Machine-learning estimates, not calculations

compound	theory	remark	result
Ti3AlN(110) (Pm-3m) on top of barium zincate (01-12) (P3121)	surrogate r2SCAN+rVV10	this method failed a lab check: work of separation	work of separation per unit area 2.82 J/m2
cadmium germanium arsenide (100) (I-42d) on top of NaInSe2(10-14) (R-3m)	surrogate r2SCAN+rVV10	-	work of separation per unit area 0.58 J/m2
gold(100) (Fm-3m) on top of chromium disilicide (10-10) (P6222)	surrogate r2SCAN+rVV10	this method failed a lab check: work of separation	work of separation per unit area 2.75 J/m2
CoPt(001) (P4/mmm) on top of PdGa(100) (P213)	surrogate r2SCAN+rVV10	-	work of separation per unit area 3.23 J/m2
C2/m BaBiO3(010) on R-3m CdCN2(01-12)	surrogate r2SCAN+rVV10	-	work of separation per unit area 0.99 J/m2
Y5Ge3(10-10) (P63/mcm) on top of V2GaC(10-10) (P63/mmc)	surrogate r2SCAN+rVV10	-	work of separation per unit area 2.06 J/m2
zirconium disilicide (010) (Cmcm) on top of antimony telluride (0001) (R-3m)	surrogate r2SCAN+rVV10	this method failed a lab check: work of separation	work of separation per unit area 1.81 J/m2
P63/mmc AuSn(10-10) on Fm-3m NbN(100)	surrogate r2SCAN+rVV10	-	work of separation per unit area 1.13 J/m2
SrGa2Te4(010) (Cccm) on top of thallium indium disulfide (0001) (P63/mmc)	surrogate r2SCAN+rVV10	-	work of separation per unit area 0.71 J/m2
LaRh2(111) (Fd-3m) on top of magnesium selenide (100) (Fm-3m)	surrogate r2SCAN+rVV10	this method failed a lab check: work of separation	work of separation per unit area 1.4 J/m2
scandium monosilicide (111) (Cmcm) on top of germanium dioxide (110) (P42/mnm)	surrogate r2SCAN+rVV10	this method failed a lab check: work of separation	work of separation per unit area 1.6 J/m2
hafnium monosilicide (001) (Pnma) on top of zirconium diboride (11-20) (P6/mmm)	surrogate r2SCAN+rVV10	-	work of separation per unit area 2.86 J/m2
Ga3PO7(11-20) (R3m) on top of boron phosphide (100) (F-43m)	surrogate r2SCAN+rVV10	-	work of separation per unit area 3.32 J/m2
anti-rutile-type dititanium nitride (110)/lanthanum(111) interface	surrogate r2SCAN+rVV10	this method has passed no lab check, and failed one on pairs that react	interface separation energy 2.51 J/m2
PtCoO2(01-12) (R-3m) on top of CaSnF6(01-12) (R-3)	surrogate r2SCAN+rVV10	this method failed a lab check: work of separation	work of separation per unit area 0.65 J/m2
HfRu(100) (Pm-3m) on top of Gd3BiO3(100) (C2/m)	surrogate r2SCAN+rVV10	this method failed a lab check: work of separation	work of separation per unit area 3.02 J/m2
dihafnium silicide (211) (I4/mcm) on top of Hf2N2S(01-11) (P-3m1)	surrogate r2SCAN+rVV10	this method failed a lab check: work of separation	work of separation per unit area 1.92 J/m2
I4/mmm Bi2O2Se(103) on Pnma CsPbBr3(010)	surrogate r2SCAN+rVV10	-	work of separation per unit area 0.53 J/m2
P6/mmm YbSi2(10-11) on P-421c Pd4Se(110)	surrogate r2SCAN+rVV10	-	work of separation per unit area 3.66 J/m2
Fm-3m NdS(100) on I4/mcm TiSb2(101)	surrogate r2SCAN+rVV10	-	work of separation per unit area 1.16 J/m2
P4/mmm TaRu(101) on Pm-3m ZrIr3(110)	surrogate r2SCAN+rVV10	-	work of separation per unit area 5.42 J/m2
palladium diselenide (001) (Pbca) on top of barium metaniobate (001) (C2221)	surrogate r2SCAN+rVV10	-	work of separation per unit area 0.33 J/m2
Fm-3m Na2O(110) on P21/c Sr2B2O5(001)	surrogate r2SCAN+rVV10	-	work of separation per unit area 1.53 J/m2
YCuS2(100) (Pnma) on top of cadmium sulfide (110) (F-43m)	surrogate r2SCAN+rVV10	-	work of separation per unit area 0.46 J/m2